Machine-learning estimates for materials that may not exist (not first-principles results).

an ML model of a dielectric-dependent hybrid+SOC run on β-Ga0.75Al1.25O3/β-Ga1.25Al0.75O3 heterojunction (substrate: β-Ga2O3(001)) (remark: this method failed a lab check) finished: valence band offset ΔEv (positive if lower in β-Al0.75Ga1.25O3) = -0.14 eV
an ML model of a dielectric-dependent hybrid+SOC run on AgSbO3/LaY0.5Al0.5O3 heterojunction (substrate: SrTiO3(001)) (remark: this method failed a lab check) finished: valence band offset ΔEv (positive if lower in LaAl0.5Y0.5O3) = 0.73 eV
an ML model of a dielectric-dependent hybrid+SOC run on β-Al0.25In0.25Ga1.5O3/β-AlIn0.25Ga0.75O3 on β-In0.5Ga1.5O3(−201) (remark: this method failed a lab check) finished: valence band offset ΔEv (positive if lower in β-AlIn0.25Ga0.75O3) = 0.17 eV
an ML model of a dielectric-dependent hybrid+SOC run on KNb0.5Ta0.5O3/SrSn0.75Hf0.25O3 heterojunction (substrate: PrScO3(001)) (remark: this method failed a lab check) finished: valence band offset ΔEv (positive if lower in SrHf0.25Sn0.75O3) = 0.63 eV